Estimated by a model fitted to DFT

formula, method, work per unit area to separate the interface into two free surfaces [J/m2]
P4/mmm BaNb4O6(100) on Pnma Ir2Si(001), ML-r²SCAN+rVV10, 3.47
orthorhombic SrCaGe(001) on a cubic CaS(100) substrate, ML-r²SCAN+rVV10, 0.62